nickel germanide on a 3C-SiC (001) substrate by ML-r²SCAN with HSE06 band edges (remark: this method failed a lab check) => hole Schottky barrier 1.57 eV
lead zirconate (100) (Pbam) on a ruthenium diselenide (100) (Pa-3) substrate by ML-r²SCAN+rVV10 => interface dipole Δ -0.30 eV
PrSI [P4/nmm] by ML-r²SCAN+rVV10 (remark: 4f levels left out) => predicted band-gap deformation potential dE_g/d ln V 3.14 eV
triclinic FePd2Zr [P-1] by ML-DFT-r2SCAN => ρλ 17.3 ×10⁻¹⁶ Ω m²